These calculated values have been blurred a little, so none is exact.

If you need the migration barrier (in all three dimensions) for Pd migration by the interstitial mechanism in SiC (F-43m, 3C, charge 0), approximate HSE06 gives about 1.47 eV.
Our approximate r²SCAN estimate of the migration barrier (in all three dimensions) for diffusion of interstitial H in GaAs (q=-1) is about 0.98 eV.
Within the approximate r²SCAN approximation, the migration barrier (along [0 0 1]) for diffusion of interstitial Co in zircon-type HfSiO$_4$ (I4$_1$/amd, q=+1, unpaired electrons: 2) (remark: By the program's test, r2SCAN's top is a crossing of two electronic states, and not a smooth saddle) takes the value 0.59 eV.
The short answer is that the approximate r²SCAN migration barrier (in all three dimensions) for diffusion of interstitial Hf in rhombohedral LaAlO$_3$ (R$\bar{3}$c, q=+4) (remark: In r2SCAN a form with the displaced host atom further from the guest, or the host further rearranged, lies up to 0.5 eV below the lowest compact form) is about 2.80 eV.
Evaluating the migration barrier (within the (0 0 1) plane) for diffusion of interstitial Ge in 4H-SiC (P6$_3$mc, q=0) with approximate r²SCAN gives 2.07 eV.
We report the approximate HSE06 migration barrier (along [0 1 0]) for diffusion of interstitial N in θ-Al$_2$O$_3$ (C2/m, q=-3) as 1.59 eV.
[approximate r²SCAN] The migration barrier (in all three dimensions) for diffusion of interstitial Cr in bixbyite Sc$_2$O$_3$ (Ia$\bar{3}$, q=+3, unpaired electrons: 3) (remark: r2SCAN's barrier changed by -0.40 eV from the smaller supercell to the larger, so it may not be converged in the cell's size) is about 1.91 eV.
In the approximate r²SCAN description of diffusion of interstitial Sb in θ-Al$_2$O$_3$ (C2/m, q=+5), the migration barrier (along [0 1 0]) is about 2.7 eV.
As for diffusion of interstitial P in bixbyite Sc$_2$O$_3$ (Ia$\bar{3}$, q=-1), the migration barrier (in all three dimensions) with approximate r²SCAN comes out at 1.10 eV.
